* β-AlIn0.5Ga0.5O3/β-Al0.75In0.5Ga0.75O3 heterostructure, coherently strained to (−201)-oriented β-Ga2O3: an ML model of a dielectric-dependent hybrid with spin–orbit coupling (remark: this method failed a lab check) conduction band discontinuity ΔEc (positive if higher in β-Al0.75In0.5Ga0.75O3) -0.10 eV
* KAcSnO4 (space group I4mm), (110) surface, from the bulk band edges: ML-HSE06 valence band maximum below the vacuum level 6.82 eV
* orthorhombic SnCu2PS4F (space group Cmc2_1): ML-r2SCAN+rVV10 estimated bandgap 1.22 eV
* Sr24PaV15O64 (space group R3m): ML-r²SCAN formation energy from the elements -3.13 eV/atom
* triclinic C7H9BrN4O2 (space group P-1): ML-r2SCAN+rVV10 effective mass (holes) 7.4 m_e
* monoclinic TiMg3BaN4 (space group Cm), Al_Mg: ML-DD-RSH-CAM (remark: further charges may be stable) trap level Et − Ev (0/1+) 3.34 eV
* C15Cs14O7 (space group P21): ML-r2SCAN+rVV10 effective mass (holes) 8.5 m_e
* orthorhombic LiAg3As2O7 (space group C222_1): ML-r²SCAN (remark: without LO-TO splitting) highest Γ-point phonon frequency 872 1/cm